Estimates, from a fitted model

Columns: ML-estimated bulk modulus K [GPa]; ML-estimated Hill shear modulus [gigapascals]; ML-estimated average atomic volume [Å³/atom]; ML-estimated Debye characteristic temperature [K]
NdGePd, 108, 39.2, 20.8, 256
Pbcm RbRh4, 105, 45.8, 18.98, 240
MgCdF4, 93, 36.4, 12.00, 393
Al0.7Pd3.3, 181, 56, 14.52, 298
NiSiO3, 141, 79, 10.12, 663
DyPt4Ga, 193, 68, 16.92, 252
TaZnB, 213, 139, 12.07, 484
NaCd2, 29.2, 13.0, 24.4, 188
Fe0.7Cu0.3, 132, 54, 12.05, 370
Ga2Zn3Ge3O12, 162, 69, 10.55, 517
AlCr2O, 140, 81, 11.66, 515
PtTeO4, 120, 55, 12.48, 332
Pd0.0264Ni0.3036CrSe2, 64, 32.9, 18.97, 263
Fe1.4Mg0.6SiO4, 136, 61, 10.59, 577
BaMgO2, 92, 45.8, 16.05, 390
FeBr3O9, 33.0, 17.7, 14.77, 266